Zn(0001) deposited on HfGeO$_4$(001) by ML-r2SCAN+rVV10 (remark: this method failed a lab check) => ideal work of separation (W$_{sep}$) 0.46 J/m2
Pt(001) deposited on Si-terminated RuSi(111) by ML-r2SCAN+rVV10 (remark: this method failed a lab check) => ideal work of separation (W$_{sep}$) 4.18 J/m2
Zr(0001) on ZrO2-ended BaZrO3(001) (cubic perovskite structure) by ML-r2SCAN+rVV10 (remark: this method failed a lab check) => ideal work of separation (W$_{sep}$) 1.88 J/m2
W(110) deposited on Pd-terminated PdCoO$_2$(0001) by ML-r2SCAN+rVV10 (remark: this method failed a lab check) => ideal work of separation (W$_{sep}$) 5.86 J/m2
Bi(0001) deposited on ScPO$_4$(100) by ML-r2SCAN+rVV10 (remark: this method failed a lab check) => ideal work of separation (W$_{sep}$) 0.30 J/m2
Pt(001) deposited on MgSiN$_2$(100) by ML-r2SCAN+rVV10 (remark: this method failed a lab check) => ideal work of separation (W$_{sep}$) 2.72 J/m2
Ta(110) deposited on PtSi(210) by ML-r2SCAN+rVV10 (remark: this method failed a lab check) => ideal work of separation (W$_{sep}$) 3.89 J/m2
Re(0001) deposited on B$_2$O$_3$(01$\bar{1}$1) by ML-r2SCAN+rVV10 (remark: this method failed a lab check) => ideal work of separation (W$_{sep}$) 0.62 J/m2
Ni(001) deposited on SrO(110) by ML-r2SCAN+rVV10 (remark: this method failed a lab check) => ideal work of separation (W$_{sep}$) 1.74 J/m2
Re(0001) on NaF(110) (rock salt structure) by ML-r2SCAN+rVV10 (remark: this method failed a lab check) => ideal work of separation (W$_{sep}$) 0.63 J/m2
Sb(0001) deposited on CaTiO$_3$(100) by ML-r2SCAN+rVV10 (remark: this method failed a lab check) => ideal work of separation (W$_{sep}$) 0.34 J/m2
Tl(0001) deposited on VSi$_2$(11$\bar{2}$1) by ML-r2SCAN+rVV10 (remark: this method failed a lab check) => ideal work of separation (W$_{sep}$) 1.25 J/m2
Re(0001) on ScPO4(100) (zircon structure) by ML-r2SCAN+rVV10 (remark: this method failed a lab check) => ideal work of separation (W$_{sep}$) 0.87 J/m2
V(110) deposited on Ti-terminated TiB$_2$(0001) by ML-r2SCAN+rVV10 (remark: this method failed a lab check) => ideal work of separation (W$_{sep}$) 5.07 J/m2
CoAl(110) deposited on Sc-terminated ScB$_2$(0001) by ML-r2SCAN+rVV10 (remark: this method failed a lab check) => ideal work of separation (W$_{sep}$) 3.74 J/m2
CuAu(101) deposited on Mo-terminated MoC(0001) by ML-r2SCAN+rVV10 (remark: this method failed a lab check) => ideal work of separation (W$_{sep}$) 3.73 J/m2
Au(001) deposited on NbB(010) by ML-r2SCAN+rVV10 (remark: this method failed a lab check) => ideal work of separation (W$_{sep}$) 3.71 J/m2
Ir(111) on YAlO3(100) (orthorhombic perovskite structure) by ML-r2SCAN+rVV10 (remark: this method failed a lab check) => ideal work of separation (W$_{sep}$) 1.45 J/m2
V(110) on MoSi-ended Mo5Si3(110) (W5Si3 structure) by ML-r2SCAN+rVV10 (remark: this method failed a lab check) => ideal work of separation (W$_{sep}$) 5.01 J/m2
Fe(110) deposited on MoSi$_2$(110) by ML-r2SCAN+rVV10 (remark: this method failed a lab check) => ideal work of separation (W$_{sep}$) 4.47 J/m2
Mo(110) on Ti-ended Ti3SiC2(0001) (312 MAX structure) by ML-r2SCAN+rVV10 (remark: this method failed a lab check) => ideal work of separation (W$_{sep}$) 5.01 J/m2
Sb(0001) deposited on ZnO(11$\bar{2}$0) by ML-r2SCAN+rVV10 (remark: this method failed a lab check) => ideal work of separation (W$_{sep}$) 0.56 J/m2
Ag(001) deposited on IrSi(011) by ML-r2SCAN+rVV10 (remark: this method failed a lab check) => ideal work of separation (W$_{sep}$) 2.30 J/m2
Ca(111) deposited on V$_2$C(111) by ML-r2SCAN+rVV10 (remark: this method failed a lab check) => ideal work of separation (W$_{sep}$) 2.11 J/m2
Zr(0001) deposited on Ta$_2$Si(101) by ML-r2SCAN+rVV10 (remark: this method failed a lab check) => ideal work of separation (W$_{sep}$) 4.22 J/m2
Co(0001) deposited on PtSi(011) by ML-r2SCAN+rVV10 (remark: this method failed a lab check) => ideal work of separation (W$_{sep}$) 3.19 J/m2
Ti(0001) deposited on CdF$_2$(111) by ML-r2SCAN+rVV10 (remark: this method failed a lab check) => ideal work of separation (W$_{sep}$) 3.22 J/m2
Re(0001) deposited on C54-structured TiSi$_2$(001) by ML-r2SCAN+rVV10 (remark: this method failed a lab check) => ideal work of separation (W$_{sep}$) 4.65 J/m2
Au(111) deposited on PdSi(111) by ML-r2SCAN+rVV10 (remark: this method failed a lab check) => ideal work of separation (W$_{sep}$) 2.35 J/m2
CoAl(110) deposited on WSi$_2$(110) by ML-r2SCAN+rVV10 (remark: this method failed a lab check) => ideal work of separation (W$_{sep}$) 4.06 J/m2
Rh(111) deposited on Nb$_2$C(01$\bar{1}$1) by ML-r2SCAN+rVV10 (remark: this method failed a lab check) => ideal work of separation (W$_{sep}$) 4.76 J/m2
Sb(0001) deposited on Ti-terminated CaTiO$_3$(010) by ML-r2SCAN+rVV10 (remark: this method failed a lab check) => ideal work of separation (W$_{sep}$) 0.41 J/m2